compound & space group & method & total (electronic + ionic) dielectric constant \\
\hline
BaCuBSe3 & P63/m & ML-hybrid DFT (HSE06) & 8.8 \\
orthorhombic Ba4AsPO & Cmcm, orthorhombic & ML-hybrid DFT (HSE06) & 42.2 \\
Fe3Ge3Sb2O14 & P-1 & ML-DFT (r2SCAN) & 13.1 \\
tetragonal Ca2Mg2GeSi & P4mm, tetragonal & ML-DFT (r2SCAN) & 27.0 \\
DyBi2O4Cl & P4/mmm & ML-r²SCAN and HSE06 & 23.4 \\
BaNiSb2RhF7 & P-1 & ML-r²SCAN and r²SCAN+rVV10 & 12.5 \\
orthorhombic LuBO3 & Pnma, orthorhombic & ML-hybrid DFT (HSE06) & 11.5 \\
tetragonal Sc3NaO6 & P4_2/n, tetragonal & ML-DFT (r2SCAN) & 16.3 \\
tetragonal HfTiON2 & I4mm, tetragonal & ML-DFT (r2SCAN) & 20.0 \\
monoclinic HfVO4 & C2/m, monoclinic & ML-r²SCAN+U and HSE06 & 14.4 \\
cubic NaSrIrWO6 & F-43m, cubic & ML-r²SCAN+U & 22.9 \\
monoclinic Cs3GaO3 & P2_1/c, monoclinic & ML-DFT (r2SCAN) & 11.3 \\
trigonal FrCr3Fe3Se2O6F15 & P-3m1, trigonal & ML-r²SCAN+U and HSE06 & 6.6 \\
triclinic Y3InO6 & P1, triclinic & ML-r²SCAN+rVV10 & 12.8 \\
monoclinic Na2GeP2 & Cm, monoclinic & ML-DFT (r2SCAN) & 13.2 \\
AlCdCl4·4H2O & P-1 & ML-r²SCAN+rVV10 and HSE06 & 5.76 \\